Machine-learning estimates, not calculations

| compound | method | remark | interface separation energy [J/m²] |
|---|---|---|---|
| Fm3̄m Ir(110) covered by Fd3̄m LaPt₂(111) | estimated r²SCAN+rVV10 | - | 4.26 |
| Pnma BaI₂(001) covered by P6̄m2 WN(0001) | estimated r²SCAN+rVV10 | this method failed a lab check: work of separation | 0.81 |
| R3̄c AlF₃(0001) covered by Pm3̄m TiRu(110) | estimated r²SCAN+rVV10 | this method failed a lab check: work of separation | 1.52 |
| P6/mmm BaAg5(10-10) on P63/mmc ScAl3C3(0001) | estimated r²SCAN+rVV10 | this method failed a lab check: work of separation | 1.91 |